Estimated by a model fitted to DFT

At the ML-r2SCAN+rVV10 level, hexagonal CdSe(101̄0)/BeSe(111)A shows a work of separation of 0.56 J/m².
At the ML-r2SCAN+rVV10 level, LaZn₅(101̄0)/TiTe₂(0001) shows a work of separation of 1.41 J/m².
According to ML-r2SCAN+rVV10, Cr₃Si(100)/Fe₂B(001) has a work of separation of 5.09 J/m².
According to ML-r2SCAN+rVV10, K(110) on Sr-ended SrSnO3(010) (orthorhombic perovskite structure) (remark: this method failed a lab check: a work of adhesion's change between two substrates) has a work of separation of 0.54 J/m².